Machine-learning estimates, not calculations

crystal; method; remark; result
Os(0001) bonded to Li2O(110); estimated r2SCAN+rVV10; this method failed a lab check: a work of adhesion's change between two substrates; separation work 1.39 J m⁻²
Fm-3m Mg2Si(111) on Pm-3m KTaO3(110); estimated r2SCAN+rVV10; -; ideal work of separation (W_sep) 1.24 J m⁻²
YMg(100)/Pd4Se(110) interface; estimated r2SCAN+rVV10; -; ideal work of separation (W_sep) 4.71 J m⁻²
Na(110)/TaC(100) interface; estimated r2SCAN+rVV10; -; ideal work of separation (W_sep) 1.01 J m⁻²